Surrogate-model predictions

* cubic Ra(110)/cubic CoSb3(110) interface: estimated r²SCAN+rVV10 (remark: this method failed a lab check: work of separation) work of separation 1.54 J/m²
* Al(001) on TaN(11−20) (ε-TaN structure): estimated r²SCAN+rVV10 (remark: this method has passed no lab check, and failed one on pairs that react) work of separation 2.12 J/m²
* hexagonal MoC(10-10)/hexagonal Ru(0001) interface: estimated r²SCAN+rVV10 work of separation 5.62 J/m²
* orthorhombic TiB(101)/cubic TiN(100) interface: estimated r²SCAN+rVV10 work of separation 3.01 J/m²
* cubic SrHg(110)/cubic LuN(100) interface: estimated r²SCAN+rVV10 (remark: this method failed a lab check: work of separation) work of separation 0.9 J/m²
* orthorhombic SiS2(100)/hexagonal LiO(0001) interface: estimated r²SCAN+rVV10 work of separation 0.23 J/m²
* orthorhombic RuAs2(001)/cubic Rb2Te(111) interface: estimated r²SCAN+rVV10 work of separation 0.58 J/m²
* Fm-3m LiI(110) on R-3m NaHF2(01-12): estimated r²SCAN+rVV10 work of separation 0.36 J/m²